Estimated by a model fitted to DFT

ML-r2SCAN+rVV10 predicts that the Ce(111)/TiO2(100) (rutile type) interface (remark: this method failed a lab check: a work of adhesion's change between two substrates) has a W_sep of 2.3 J/m².
ML-r2SCAN+rVV10 gives I4/m Ti4O5(100)/Pm-3m Pd3Sn(100) a W_sep of 2.98 J/m².
ML-r2SCAN+rVV10 predicts that I4/mcm Mo2B(101)/Fm-3m MnS(100) (remark: this method failed a lab check: work of separation) has a W_sep of 2.24 J/m².
ML-r2SCAN+rVV10 predicts that Pm-3m TbMg(100)/P6_3/mmc Zn(10-10) has a W_sep of 2.31 J/m².
ML-r2SCAN+rVV10 gives I-42d CuBS2(101)/Pnna GeAsSe(001) a W_sep of 0.45 J/m².
ML-r2SCAN+rVV10 predicts that Pm-3m HfRu(100)/Fm-3m Cs2PbCl6(100) (remark: this method failed a lab check: work of separation) has a W_sep of 1.94 J/m².
ML-r2SCAN+rVV10 gives P6_3/mcm Y5Si3(10-10)/Fm-3m Cu(100) a W_sep of 3.03 J/m².
ML-r2SCAN+rVV10 predicts that P-43m Cu3NbSe4(110) on Pnma CaTiO3(001) has a W_sep of 0.84 J/m².